Values estimated by a neural network for real and hypothetical materials (not calculations).

1. MgSrBaSb₂ (Cm, monoclinic): ML-r²SCAN+rVV10 and r²SCAN magnitude of the piezoelectric charge constant under hydrostatic pressure 8.36 pC/N
2. BaCuTeO6 (P312): ML-r²SCAN+U magnitude of the piezoelectric charge constant under hydrostatic pressure 0.23 pC/N
3. LaTb₃O₆ (Cmc2₁, orthorhombic): ML-r²SCAN magnitude of the piezoelectric charge constant under hydrostatic pressure 1.05 pC/N
4. ordered ZnTe₀.₅Se₀.₅ (Cm, monoclinic): ML-r²SCAN magnitude of the piezoelectric charge constant under hydrostatic pressure 0.27 pC/N
5. Lu7ScO12 (I212121): ML-r²SCAN magnitude of the piezoelectric charge constant under hydrostatic pressure 0.06 pC/N
6. AlLi₃SiO₅ (Pna2₁, orthorhombic): ML-r²SCAN magnitude of the piezoelectric charge constant under hydrostatic pressure 1.74 pC/N
7. MgGaON (Pca21): ML-r²SCAN magnitude of the piezoelectric charge constant under hydrostatic pressure 0.67 pC/N
8. Al₂CaO₄ (P3m1, trigonal): ML-r²SCAN magnitude of the piezoelectric charge constant under hydrostatic pressure 0.95 pC/N
9. GaScAg₂Te₄ (I-4, tetragonal): ML-r²SCAN+rVV10 and r²SCAN magnitude of the piezoelectric charge constant under hydrostatic pressure 0.00 pC/N
10. KP (P2₁2₁2₁, orthorhombic): ML-r²SCAN+rVV10 and r²SCAN magnitude of the piezoelectric charge constant under hydrostatic pressure 0.00 pC/N
11. Mn₂NiSb₂Pd₃O₁₅ (P2₁, monoclinic): ML-r²SCAN magnitude of the piezoelectric charge constant under hydrostatic pressure 0.31 pC/N
12. BaSrMgSO6 (F-43m): ML-r²SCAN magnitude of the piezoelectric charge constant under hydrostatic pressure 0.22 pC/N
13. Sn₃CaCs₄Se₉ (R3, rhombohedral): ML-r²SCAN+rVV10 and r²SCAN magnitude of the piezoelectric charge constant under hydrostatic pressure 0.86 pC/N
14. BiNiTh (F-43m, cubic): ML-r²SCAN magnitude of the piezoelectric charge constant under hydrostatic pressure 0.00 pC/N
15. ZnAg2C2O6 (P1): ML-r²SCAN magnitude of the piezoelectric charge constant under hydrostatic pressure 3.99 pC/N
16. ordered Mg₀.₇₅Cd₀.₂₅Te (P-43m, cubic): ML-r²SCAN+rVV10 and r²SCAN magnitude of the piezoelectric charge constant under hydrostatic pressure 0.00 pC/N